Machine-learning estimates, not calculations

Task: estimate the ML-estimated r2SCAN+rVV10 result for Fe (110) on a Ba$_3$SnO (100) substrate.
Answer: work of separation 1.94 J/m²

Task: estimate the ML-estimated r2SCAN+rVV10 result for P63/mmc MnTe(10-12) on P41212 TeO2(110).
Answer: work of separation 0.77 J/m²

Task: estimate the ML-estimated r2SCAN+rVV10 result for Cr (110) on a LaPd$_3$ (111) substrate.
Answer: work of separation 3.11 J/m²

Task: estimate the ML-estimated r2SCAN+rVV10 result for PdTe (10$\bar{1}$0) on a V$_2$GaC (10$\bar{1}$0) substrate.
Answer: work of separation 1.27 J/m²

Task: estimate the ML-estimated r2SCAN+rVV10 result for NbP (001) on a BaZnOS (010) substrate (remark: this method failed a lab check: work of separation).
Answer: work of separation 1.42 J/m²

Task: estimate the ML-estimated r2SCAN+rVV10 result for N-terminated Ta$_2$N (0001) with a Ba (110) overlayer (remark: this method has passed no lab check, and failed one on pairs that react).
Answer: work of separation 2.18 J/m²

Task: estimate the ML-estimated r2SCAN+rVV10 result for BeSe (110) on a RhF$_3$ (01$\bar{1}$2) substrate.
Answer: work of separation 1.75 J/m²

Q: What does ML-estimated r2SCAN+rVV10 give for Hf$_5$Ge$_3$ (0001) on an YbPd (111) substrate?
A: The work of separation is 3.79 J/m².